Approximate values: calculated results with some random noise added.

Here the valence band offset ΔEv (positive if lower in Ca(OH)₂) for a vertical Ca(OH)₂/WSe₂ heterostructure of monolayers (remark: this method failed a lab check: barrier for holes) is given by approximate r2SCAN+rVV10 with HSE06 band edges as 0.97 eV.
For the valence band offset ΔEv (positive if lower in MoO₃) of a vertical MoO₃/MgAl₂S₄ heterostructure of monolayers (remark: unreliable, as it has next to no gap; this method failed a lab check: barrier for holes), approximate r2SCAN+rVV10 with HSE06 band edges yields about 2.22 eV.
Based on approximate r2SCAN+rVV10 with HSE06 band edges, the valence band offset ΔEv (positive if lower in WTeSe) for a vertical WTeSe/PdS₂ heterostructure of monolayers (remark: this method failed a lab check: barrier for holes) is estimated at -0.98 eV.
The valence band offset ΔEv (positive if lower in Sb₂Te₂Se) for a vertical Sb₂Te₂Se/MoS₂ heterostructure of monolayers (remark: this method failed a lab check: barrier for holes), according to approximate r2SCAN+rVV10 with HSE06 band edges, is about -1.0 eV.
The approximate r2SCAN+rVV10 with HSE06 band edges number for the valence band offset ΔEv (positive if lower in Mo₀.₅W₀.₅S₂) of Mo0.5W0.5S2 on WS2 (remark: this method failed a lab check: barrier for holes) is 0.25 eV.
Note on a vertical phosphorene/WS₂ heterostructure of monolayers (remark: this method failed a lab check: barrier for holes): valence band offset ΔEv (positive if lower in phosphorene) with approximate r2SCAN+rVV10 with HSE06 band edges is about -0.2 eV.
Applied to a vertical BN/PtSeTe heterostructure of monolayers (remark: this method failed a lab check: barrier for holes), approximate r2SCAN+rVV10 with HSE06 band edges gives the valence band offset ΔEv (positive if lower in BN) as 2.0 eV.
When a vertical PbBi₂Te₄/In2Se3-oct heterostructure of monolayers (remark: this method failed a lab check: barrier for holes) is treated with approximate r2SCAN+rVV10 with HSE06 band edges, the valence band offset ΔEv (positive if lower in PbBi₂Te₄) is about -1.24 eV.
Q: What is the approximate r2SCAN+rVV10 with HSE06 band edges valence band offset ΔEv (positive if lower in WSSe) for a vertical WSSe/PtSTe heterostructure of monolayers (remark: this method failed a lab check: barrier for holes)? A: 0.16 eV.
The short answer is that the approximate r2SCAN+rVV10 with HSE06 band edges valence band offset ΔEv (positive if lower in SnS) for a vertical SnS/WTeS heterostructure of monolayers (remark: this method failed a lab check: barrier for holes) is -0.4 eV.
The approximate r2SCAN+rVV10 with HSE06 band edges data give the valence band offset ΔEv (positive if lower in WTeSe) for a vertical WTeSe/PdS₂ heterostructure of monolayers (remark: this method failed a lab check: barrier for holes) as about -0.77 eV.
According to approximate r2SCAN+rVV10 with HSE06 band edges, the valence band offset ΔEv (positive if lower in LaOCl) for a vertical LaOCl/SnS heterostructure of monolayers (remark: this method failed a lab check: barrier for holes) equals about 2.55 eV.
We report the approximate r2SCAN+rVV10 with HSE06 band edges valence band offset ΔEv (positive if lower in MoS₂) for MoS2 on BiI3 (remark: this method failed a lab check: barrier for holes) as about -0.1 eV.
Note on a vertical HfS₂/MoTe₂ heterostructure of monolayers (remark: this method failed a lab check: barrier for holes): valence band offset ΔEv (positive if lower in HfS₂) with approximate r2SCAN+rVV10 with HSE06 band edges is about 1.97 eV.
The approximate r2SCAN+rVV10 with HSE06 band edges number for the valence band offset ΔEv (positive if lower in HfS₂) of HfS2 on CdPSe3 (remark: this method failed a lab check: barrier for holes) is 0.8 eV.
